- film of hexagonal Pt2Ge(10-10) on NaCl-type LiI(100): ML-r2SCAN+rVV10 with HSE06 band edges (remark: this method failed a lab check) p-SBH 1.80 eV
- film of trigonal Sb2Te(0001) on trigonal GaPO4(10-12): ML-r2SCAN+rVV10 with HSE06 band edges (remark: this method failed a lab check) p-SBH 4.38 eV
- Pmmn Cu3Al(001) on R-3 CaMgC2O6(10-14): ML-r2SCAN+rVV10 with HSE06 band edges (remark: this method failed a lab check) p-SBH 4.41 eV
- I4/mmm WSi2(001) on Cm AlGa3N4(010) [wurtzite (11-20)]: ML-r2SCAN+rVV10 with HSE06 band edges (remark: this method failed a lab check) p-SBH 2.69 eV
- film of face-centered cubic Pd(100) on tetragonal Bi2O2Se(101): ML-r2SCAN+rVV10 with HSE06 band edges (remark: this method failed a lab check) p-SBH 1.07 eV
- film of cubic Ba3SnO(100) on cubic Ge(111), fit 2: ML-r2SCAN+rVV10 with HSE06 band edges (remark: this method failed a lab check) p-SBH 0.05 eV
- film of cubic LaSn3(111) on orthorhombic RbO(011): ML-r2SCAN+rVV10 with HSE06 band edges (remark: this method failed a lab check) p-SBH 0.91 eV
- film of cubic VN(100) on cubic Mg2Ge(111): ML-r2SCAN+rVV10 with HSE06 band edges (remark: this method failed a lab check) p-SBH 0.08 eV